Surrogate-model predictions

surrogate r2SCAN run on SiC, In on the C site paired with a C vacancy in the +1 charge state, 4H finished: energy barrier for diffusion (excluding formation) = 6.77 eV
ML-predicted HSE06 run on HfZrO4 (Pc), Te on O's site next to W on Zr's site, an ordered alloy finished: binding energy (Fermi level at the host's own trapped hole's level) = -1.44 eV
surrogate HSE06 run on GaAs (F-43m), vacancy-assisted Br on As sites (with V_As) carrying total charge +3, zinc-blende finished: migration energy = 2.43 eV
surrogate HSE06 run on rock-salt MgO, nearest-neighbor pair of a vacancy on the O site and a Sn atom occupying a Mg site finished: binding energy (positive if they attract) (Sn_Mg(+2) + v_O(0) → Sn_Mg–v_O(+2)) = 1.62 eV
ML-predicted HSE06 run on alpha-quartz GeO2 (P3121), N substituting for O next to Ti at a Ge site (remark: shallow levels aren't counted) finished: +2/+1 thermodynamic level (from VBM) = 1.44 eV
ML-HSE06 run on wurtzite GaN, Cd substituting for Ga paired with a Cr_i interstitial (remark: shallow levels aren't counted) finished: ε(+1/0) referenced to the valence band edge = 2.23 eV
estimated HSE06 run on crystalline InGaZnO4, with Ga and Zn ordered in rows, Ga-on-Zn substitution adjacent to the W-on-In substitution finished: binding energy (positive if they attract) (Ga_Zn(+1) + W_In(+1) → Ga_Zn–W_In(+2)) = -0.35 eV
surrogate HSE06 run on molybdenite (MoS2) (P63/mmc), Be on Mo's site next to C on S's site (remark: shallow levels aren't counted) finished: -2/-3 thermodynamic level (from VBM) = 1.36 eV
ML-estimated r2SCAN run on BeO (P63mc), F_O–V_O complex with charge +3, wurtzite finished: diffusion barrier = 1.87 eV
ML-estimated HSE06 run on corundum (Al2O3), Ge_Al-Al_i complex finished: binding energy at E_F = the conduction band's bottom = 3 eV
ML-HSE06 run on HfO2 (Pca21), extra, interstitial H atom paired with a Li interstitial finished: charge-conserving binding energy for H_i(-1) + Li_i(+1) → H_i–Li_i(0) = 0.42 eV
surrogate HSE06 run on BN (F-43m), C on B's site next to In on B's site finished: binding energy (positive if they attract) (C_B(-1) + In_B(0) → C_B–In_B(-1)) = 0.93 eV
estimated r2SCAN run on CdTe, interstitial Au atom, q = -1, zinc-blende finished: migration barrier = 0.76 eV
ML-HSE06 run on α-CaF2, first-neighbour pair formed by As occupying one F site and substitutional B on the Ca site finished: binding energy (attraction positive) for As_F(+1) + B_Ca(+1) → As_F–B_Ca(+2) = 2.15 eV
ML-HSE06 run on zircon-type HfSiO4, Ga_Hf-N_O complex finished: neutral binding energy = 1.91 eV
ML-predicted r2SCAN run on rock-salt TaC, F interstitial finished: activation energy for migration = 1.35 eV
estimated HSE06 run on zinc-blende GaP, complex of the H_i defect and one Li atom in an interstitial position at nearest-neighbour separation finished: binding energy with pair and constituents neutral = 2.21 eV
surrogate HSE06 run on rhombohedral LaAlO3, one N atom in place of a host O atom paired with one Li atom in place of a host Al atom at nearest-neighbour distance finished: binding energy for all-neutral constituents = 1.6 eV
estimated HSE06 run on bixbyite Y2O3, Li at an interstitial site next to a single Ge atom replacing Y finished: binding energy (positive if they attract) (Ge_Y(-1) + Li_i(+1) → Ge_Y–Li_i(0)) = 0.76 eV
ML-HSE06 run on bulk 2H-WSe2, N_Se-Zn_W complex (remark: shallow levels aren't counted) finished: E(-2/-3) − E_VBM = 1.2 eV
estimated HSE06 run on rutile SnO2, nearest-neighbor pair of a Be_i interstitial and Na at a Sn site (remark: shallow levels aren't counted) finished: transition level below conduction band (+1/0) = 2.51 eV
ML-estimated HSE06 run on beta-Ga2O3 (C2/m), Br on O's site next to F on O's site finished: binding energy (positive if they attract) (Fermi level at the host's own trapped hole's level) = -0.25 eV
surrogate HSE06 run on zinc-blende BAs, 1NN complex of one Y atom in place of a host B atom with the Y-on-B substitution (remark: shallow levels aren't counted) finished: +1/0 charge-state transition energy above the VBM = 0.07 eV
ML-estimated HSE06 run on hexagonal La2O3, Co_i defect next to a single C interstitial finished: binding energy associated with C_i(-2) + Co_i(-1) → C_i–Co_i(-3) = 0.54 eV